Machine-learning estimates for known or invented materials

Within an ML model of a dielectric-dependent hybrid with spin–orbit coupling, the interface of β-Ga2O3 with β-Al1.25Ga0.75O3, pseudomorphic on β-Al1.25In0.5Ga0.25O3(−201) (remark: this method failed a lab check) is found to have a valence band step from β-Al1.25Ga0.75O3 to β-Ga2O3 of 0.26 eV. Within ML-r²SCAN+rVV10, amorphous Sn13Zn3Te84 (remark: a learned potential made the glass) is found to have a ΔE_form of 0.03 eV/atom. SrAgScTe3 (Cmcm) was studied in ML-r²SCAN+rVV10, where its shear modulus G equals 19.4 GPa. Tb(SeO4)(OH) (#14) was studied in ML-HSE06 (remark: 4f levels left out), where its predicted band-gap energy equals 5.94 eV. Within ML-r²SCAN, a (110) slab of PdGeO4 (#141) (from the bulk band edges) is found to have an ionization potential (IP) of 8.10 eV. Within ML-HSE06, FeSeF7 (Cmc21) is found to have a valence-band hole effective mass of 4.7 m_0. amorphous Sr53Si30Ta17 oxide was studied in ML-HSE06 (remark: a learned potential made the glass), where its predicted E_g including tail states equals 5.15 eV. Within ML-r²SCANh, BaSr7Ge8O24 (#221) is found to have a clamped-ion dielectric permittivity ε(∞) of 4.12. Co(0001) on YTaO4(−111) (M′-fergusonite structure) was studied in ML-r²SCAN+rVV10 (remark: this method failed a lab check), where its work of separation W_sep equals 1.13 J/m². Within ML-r²SCAN, W3Ba on SiO2 (remark: a learned potential made the glass; this method failed a lab check) is found to have an EWF of 2.91 eV. indium-tellurium-selenium glass (18 at.% In, 67 at.% Te and 15 at.% Se) was studied in ML-r²SCAN with HSE06's shift (remark: a learned potential made the glass; this method failed a lab check), where its predicted E_Tauc equals 0.70 eV. A (103) slab of SmBe2AlCa (#129) was studied in ML-r²SCAN, where its E_ads of OOH (r2SCAN) equals 1.22 eV. Within ML-r²SCAN, a (011) slab of K3NdV2O8 (#11) is found to have an E_surf of 0.44 J/m². Pd(001) on CaSnO3(001) (orthorhombic perovskite structure) was studied in ML-r²SCAN+rVV10 (remark: this method failed a lab check), where its work of separation W_sep equals 1.64 J/m². Within ML-r²SCAN, BiNpO4(OH)2 (P-1) is found to have a predicted band-gap energy of 1.02 eV. the interface of InAs0.9375Sb0.0625 with In0.125Al0.875Sb, pseudomorphic on InP(001) was studied in ML-HSE06 with spin–orbit coupling (remark: this method failed a lab check), where its conduction band step from InAs0.9375Sb0.0625 to In0.125Al0.875Sb equals 1.03 eV.